KSrP3O9 (P-6c2)
functional: ML-r²SCAN shifted to the HSE06 gap
efficiency of an ideal solar cell 0.5 μm thick by direct absorption: 0.0 %